{"formula": "In0.1875Ga0.8125As0.5625P0.4375/AlAs0.625Sb0.375 on AlP(001)", "xc": "ML-HSE06 + SOC", "remark": "this method failed a lab check", "band offset CBM(AlAs0.625Sb0.375) − CBM(In0.1875Ga0.8125As0.5625P0.4375) [eV]": -0.50}
{"formula": "junction between Al0.625Ga0.375As0.3125P0.6875 and Al0.75Ga0.25As0.875P0.125 on a (110) GaAs substrate", "xc": "ML-HSE06 + SOC", "remark": "this method failed a lab check", "band offset CBM(Al0.75Ga0.25As0.875P0.125) − CBM(Al0.625Ga0.375As0.3125P0.6875) [eV]": 0.10}
{"formula": "junction between AlSb0.875As0.125 and In0.9375Al0.0625As0.875Sb0.125 on a (001) GaSb substrate", "xc": "ML-HSE06 + SOC", "remark": "this method failed a lab check", "band offset CBM(In0.9375Al0.0625As0.875Sb0.125) − CBM(AlAs0.125Sb0.875) [eV]": -1.28}
{"formula": "junction between GaSb0.875P0.125 and AlSb on a (110) GaSb substrate", "xc": "ML-HSE06 + SOC", "remark": "this method failed a lab check", "band offset CBM(AlSb) − CBM(GaP0.125Sb0.875) [eV]": 0.61}
{"formula": "junction between In0.5625Al0.25Ga0.1875As and AlAs on a (001) InP substrate", "xc": "ML-HSE06 + SOC", "remark": "this method failed a lab check", "band offset CBM(AlAs) − CBM(In0.5625Al0.25Ga0.1875As) [eV]": 0.39}
{"formula": "Zn0.8125Cd0.1875S/ZnSe on Si(001)", "xc": "ML-HSE06 + SOC", "remark": "this method failed a lab check", "band offset CBM(ZnSe) − CBM(Zn0.8125Cd0.1875S) [eV]": 0.08}
{"formula": "In0.625Al0.375As/InAs on Zn0.4375Cd0.5625Se(110)", "xc": "ML-HSE06 + SOC", "remark": "this method failed a lab check", "band offset CBM(InAs) − CBM(In0.625Al0.375As) [eV]": -0.45}
{"formula": "junction between GaSb0.5625As0.4375 and Al0.5625In0.4375Sb on a (001) GaSb substrate", "xc": "ML-HSE06 + SOC", "remark": "this method failed a lab check", "band offset CBM(In0.4375Al0.5625Sb) − CBM(GaAs0.4375Sb0.5625) [eV]": 0.84}
{"formula": "junction between GaP0.5As0.5 and In0.1875Al0.375Ga0.4375P on a (001) GaAs0.125P0.875 substrate", "xc": "ML-HSE06 + SOC", "remark": "this method failed a lab check", "band offset CBM(In0.1875Al0.375Ga0.4375P) − CBM(GaAs0.5P0.5) [eV]": -0.28}
{"formula": "In0.3125Ga0.6875As0.0625Sb0.9375/InAs0.1875P0.75Sb0.0625 on InP(001)", "xc": "ML-HSE06 + SOC", "remark": "this method failed a lab check", "band offset CBM(InAs0.1875P0.75Sb0.0625) − CBM(In0.3125Ga0.6875As0.0625Sb0.9375) [eV]": -0.48}
{"formula": "junction between In0.6875Ga0.3125As0.8125P0.1875 and GaAs on a (001) InP substrate", "xc": "ML-HSE06 + SOC", "remark": "this method failed a lab check", "band offset CBM(GaAs) − CBM(In0.6875Ga0.3125As0.8125P0.1875) [eV]": 0.23}
{"formula": "junction between Ge0.96875Si0.03125 and Ge on a (001) Si0.5Ge0.5 substrate", "xc": "ML-HSE06 + SOC", "remark": "this method failed a lab check", "band offset CBM(Ge) − CBM(Si0.03125Ge0.96875) [eV]": 0.00}
{"formula": "junction between Mg0.875Cd0.125Se and Ga0.5In0.5P on a (110) InP substrate", "xc": "ML-HSE06 + SOC", "remark": "this method failed a lab check", "band offset CBM(In0.5Ga0.5P) − CBM(Cd0.125Mg0.875Se) [eV]": -0.58}
{"formula": "junction between In0.0625Al0.0625Ga0.875Sb and GaSb0.625As0.375 on a (001) Zn0.375Cd0.625Se substrate", "xc": "ML-HSE06 + SOC", "remark": "this method failed a lab check", "band offset CBM(GaAs0.375Sb0.625) − CBM(In0.0625Al0.0625Ga0.875Sb) [eV]": -0.33}
{"formula": "Al0.875Ga0.125As/GaAs0.9375P0.0625 on Ge(110)", "xc": "ML-HSE06 + SOC", "remark": "this method failed a lab check", "band offset CBM(GaAs0.9375P0.0625) − CBM(Al0.875Ga0.125As) [eV]": -0.13}
{"formula": "junction between Ga0.625In0.375As and Al0.875Ga0.125As0.6875P0.3125 on a (001) GaAs substrate", "xc": "ML-HSE06 + SOC", "remark": "this method failed a lab check", "band offset CBM(Al0.875Ga0.125As0.6875P0.3125) − CBM(In0.375Ga0.625As) [eV]": 0.36}
{"formula": "In0.1875Al0.8125As/ZnTe on ZnTe(001)", "xc": "ML-HSE06 + SOC", "remark": "this method failed a lab check", "band offset CBM(ZnTe) − CBM(In0.1875Al0.8125As) [eV]": 0.61}
{"formula": "junction between Al0.5625In0.4375As and InP on a (001) GaAs substrate", "xc": "ML-HSE06 + SOC", "remark": "this method failed a lab check", "band offset CBM(InP) − CBM(In0.4375Al0.5625As) [eV]": -0.37}
{"formula": "GaAs0.4375Sb0.5625/In0.4375Al0.5Ga0.0625P on GaAs(001)", "xc": "ML-HSE06 + SOC", "remark": "this method failed a lab check", "band offset CBM(In0.4375Al0.5Ga0.0625P) − CBM(GaAs0.4375Sb0.5625) [eV]": -0.10}
{"formula": "junction between GaSb0.5As0.5 and Al0.0625In0.9375P on a (001) InP substrate", "xc": "ML-HSE06 + SOC", "remark": "this method failed a lab check", "band offset CBM(In0.9375Al0.0625P) − CBM(GaAs0.5Sb0.5) [eV]": -0.08}
{"formula": "junction between Ga0.75Al0.25Sb and Al0.125Ga0.875As0.25Sb0.75 on a (001) InAs0.75Sb0.25 substrate", "xc": "ML-HSE06 + SOC", "remark": "this method failed a lab check", "band offset CBM(Al0.125Ga0.875As0.25Sb0.75) − CBM(Al0.25Ga0.75Sb) [eV]": -0.36}
{"formula": "junction between InP0.75As0.25 and AlSb0.625As0.375 on a (001) GaAs substrate", "xc": "ML-HSE06 + SOC", "remark": "this method failed a lab check", "band offset CBM(AlAs0.375Sb0.625) − CBM(InAs0.25P0.75) [eV]": 0.32}
{"formula": "junction between In0.5Ga0.5As0.9375Sb0.0625 and Al0.1875In0.8125As on a (001) GaSb substrate", "xc": "ML-HSE06 + SOC", "remark": "this method failed a lab check", "band offset CBM(In0.8125Al0.1875As) − CBM(In0.5Ga0.5As0.9375Sb0.0625) [eV]": 0.17}
{"formula": "junction between CdTe0.4375S0.5625 and In0.25Al0.1875Ga0.5625Sb on a (110) GaSb substrate", "xc": "ML-HSE06 + SOC", "remark": "this method failed a lab check", "band offset CBM(In0.25Al0.1875Ga0.5625Sb) − CBM(CdS0.5625Te0.4375) [eV]": 0.59}
{"formula": "junction between Ga0.625Al0.375Sb and Al0.4375In0.5625As on a (001) In0.875Al0.125As substrate", "xc": "ML-HSE06 + SOC", "remark": "this method failed a lab check", "band offset CBM(In0.5625Al0.4375As) − CBM(Al0.375Ga0.625Sb) [eV]": -0.71}
{"formula": "junction between In0.75Ga0.25As0.4375P0.5625 and GaSb on a (001) InP substrate", "xc": "ML-HSE06 + SOC", "remark": "this method failed a lab check", "band offset CBM(GaSb) − CBM(In0.75Ga0.25As0.4375P0.5625) [eV]": 0.70}
{"formula": "junction between GaSb0.125As0.875 and Al0.5In0.5As on a (001) GaAs substrate", "xc": "ML-HSE06 + SOC", "remark": "this method failed a lab check", "band offset CBM(In0.5Al0.5As) − CBM(GaAs0.875Sb0.125) [eV]": 0.15}
{"formula": "junction between Sn and Ge0.875Si0.125 on a (001) Si0.75Ge0.25 substrate", "xc": "ML-HSE06 + SOC", "remark": "this method failed a lab check", "band offset CBM(Si0.125Ge0.875) − CBM(Sn) [eV]": 0.10}
{"formula": "junction between Ga0.6875In0.3125As and Ga0.0625Al0.9375As on a (110) InP substrate", "xc": "ML-HSE06 + SOC", "remark": "this method failed a lab check", "band offset CBM(Al0.9375Ga0.0625As) − CBM(In0.3125Ga0.6875As) [eV]": 0.78}
{"formula": "junction between Ge and Al0.8125Ga0.1875As0.8125Sb0.1875 on a (001) Al0.5Ga0.5As substrate", "xc": "ML-HSE06 + SOC", "remark": "this method failed a lab check", "band offset CBM(Al0.8125Ga0.1875As0.8125Sb0.1875) − CBM(Ge) [eV]": 0.06}
{"formula": "junction between GaAs and In0.125Ga0.875As0.4375Sb0.5625 on a (001) In0.1875Ga0.8125As substrate", "xc": "ML-HSE06 + SOC", "remark": "this method failed a lab check", "band offset CBM(In0.125Ga0.875As0.4375Sb0.5625) − CBM(GaAs) [eV]": 0.17}
{"formula": "ZnS0.6875Te0.3125/In0.625Al0.375As on ZnSe(001)", "xc": "ML-HSE06 + SOC", "remark": "this method failed a lab check", "band offset CBM(In0.625Al0.375As) − CBM(ZnS0.6875Te0.3125) [eV]": -0.28}